Surrogate-model predictions for real and hypothetical materials (not first-principles results)

Crystal	Symmetry	System	Method	κ_lat without phonon-isotope scattering [W/(m·K)]
indium aluminum antimonide (InAl₄Sb₅)	Imm2	T/K = 300	ML-r2SCAN+rVV10	19.7
calcium tantalum osmium oxide (Ca₂TaOsO₆)	P2₁/c	T/K = 300	ML-r2SCAN+U	5.8